Predictions of a model fitted to DFT for real and hypothetical materials (not first-principles results).

ML-HSE06 + spin-orbit coupling run on AlAs0.0625Sb0.9375/In0.25Al0.75As0.125Sb0.875 on In0.0625Ga0.9375Sb(001) (remark: this method failed a lab check) finished: electron barrier from the first layer into the second = 0.0 eV
ML-HSE06 + spin-orbit coupling run on junction between Al0.125Ga0.875As0.125Sb0.875 and In0.125Al0.875As0.3125Sb0.6875 on a (110) InAs substrate (remark: this method failed a lab check) finished: electron barrier from the first layer into the second = 0.4 eV
ML-HSE06 + spin-orbit coupling run on junction between Si0.9375Sn0.0625 and In0.25Ga0.75As0.0625P0.9375 on a (001) Si0.5Ge0.5 substrate (remark: this method failed a lab check) finished: electron barrier from the first layer into the second = 0.6 eV
ML-HSE06 + spin-orbit coupling run on Ge/In0.3125Al0.6875As on GaAs(110) (remark: this method failed a lab check) finished: electron barrier from the first layer into the second = 0.1 eV
ML-HSE06 + spin-orbit coupling run on junction between In0.3125Al0.6875As0.6875P0.3125 and InAs0.5625P0.4375 on a (001) InP substrate (remark: this method failed a lab check) finished: electron barrier from the first layer into the second = -0.7 eV
ML-HSE06 + spin-orbit coupling run on junction between Si0.1875Ge0.6875Sn0.125 and In0.5625Al0.4375P on a (110) GaAs substrate (remark: this method failed a lab check) finished: electron barrier from the first layer into the second = 0.3 eV
ML-HSE06 + spin-orbit coupling run on junction between In0.25Ga0.75As and In0.25Al0.75As0.8125Sb0.1875 on a (001) GaAs substrate (remark: this method failed a lab check) finished: electron barrier from the first layer into the second = 0.4 eV
ML-HSE06 + spin-orbit coupling run on junction between InAs and Al0.6875Ga0.3125P on a (001) AlP substrate (remark: this method failed a lab check) finished: electron barrier from the first layer into the second = 0.6 eV
ML-HSE06 + spin-orbit coupling run on junction between Si0.1875Ge0.8125 and In0.0625Al0.9375As0.1875P0.8125 on a (001) Si0.25Ge0.75 substrate (remark: this method failed a lab check) finished: electron barrier from the first layer into the second = -0.4 eV
ML-HSE06 + spin-orbit coupling run on junction between In0.125Ga0.875As0.6875Sb0.3125 and Al0.1875Ga0.8125As on a (001) GaAs substrate (remark: this method failed a lab check) finished: electron barrier from the first layer into the second = 0.2 eV
ML-HSE06 + spin-orbit coupling run on junction between In0.1875Al0.5Ga0.3125N and Al0.0625Ga0.9375N on a (10−10) Al0.1875Ga0.8125N substrate (remark: this method failed a lab check) finished: electron barrier from the first layer into the second = 0.1 eV
ML-HSE06 + spin-orbit coupling run on junction between Pd0.0625Ge0.9375 and GaAs0.3125P0.6875 on a (001) GaAs substrate (remark: this method failed a lab check) finished: electron barrier from the first layer into the second = 0.2 eV